Nd₃NiLuS₇ [R3] | ML-r2SCAN | vibrational free energy (600 K): -152 meV/atom
Rb2KVO4 [P21/m], at 300 K | ML-r2SCAN | tunnelling percent of conductivity: 42
Ba₆Cu₃Si₆As₈ [P2₁/c] | ML-r2SCAN+rVV10 | minimum lattice thermal conductivity: 0.58 W/(m K)
Zn₃Co₃Mo₃Pd₆C₅ [P4/mmm] | ML-r2SCAN | interband ε2 (2 eV): 22